Approximate values: calculated results with some random noise added.

Next is the interface between In₀.₅Al₀.₅P and the In₀.₅Ga₀.₅P(001) substrate, where approximate r²SCAN puts the valence-band offset (In₀.₅Al₀.₅P minus In₀.₅Ga₀.₅P) at about -0.15 eV.
Entry for the interface of Si₀.₅Ge₀.₅ grown on (001) silicon (remark: the alloy is an ordered stand-in): approximate r²SCAN valence-band offset (Si₀.₅Ge₀.₅ minus Si) = 0.41 eV.
With the approximate HSE functional, the valence-band offset (In₀.₅Al₀.₅As minus In₀.₅Ga₀.₅As) for the interface between In₀.₅Al₀.₅As and the In₀.₅Ga₀.₅As(001) substrate works out to -0.31 eV.
The approximate HSE value of the valence-band offset (Al₀.₂₅Ga₀.₇₅As minus GaAs) for the interface between Al₀.₂₅Ga₀.₇₅As and the GaAs(001) substrate is -0.2 eV.
Note on the interface of Si on Si0.75Ge0.25(001) (remark: the alloy is an ordered stand-in): valence-band offset (Si minus Si₀.₇₅Ge₀.₂₅) with approximate r²SCAN is -0.37 eV.
System: the interface between AlN and the GaN(0001) substrate; functional: approximate HSE; valence-band offset (AlN minus GaN): about -0.50 eV.
The approximate r²SCAN valence-band offset (In₀.₅Ga₀.₅As minus InP) for the interface between In₀.₅Ga₀.₅As and the InP(001) substrate is 0.38 eV.
With approximate r²SCAN, the valence-band offset (In₀.₅Al₀.₅As minus In₀.₅Ga₀.₅As) for the interface between In₀.₅Al₀.₅As and the In₀.₅Ga₀.₅As(001) substrate is about -0.31 eV.
The approximate r²SCAN prediction for the valence-band offset (Si minus Si₀.₇₅Ge₀.₂₅) of the interface of Si on Si0.75Ge0.25(001) (remark: the alloy is an ordered stand-in) is -0.08 eV.
Entry for the interface between Al₀.₅Ga₀.₅As and the GaAs(001) substrate: approximate HSE valence-band offset (Al₀.₅Ga₀.₅As minus GaAs) = -0.32 eV.
With approximate HSE, the valence-band offset (GaAs minus Ge) for the interface of GaAs on Ge(001) is -0.93 eV.
For the valence-band offset (Ge minus Si) of the Ge/Si(001) heterojunction, approximate HSE yields 1.09 eV.
